Output of a DFT surrogate for real and hypothetical materials (not first-principles results).

With ML-HSE06+SOC, we obtain for the AlAs₀.₁₈₇₅Sb₀.₈₁₂₅/InP interface on InP(001) (remark: this method failed a lab check) an electron barrier from the first layer into the second of -0.60 eV.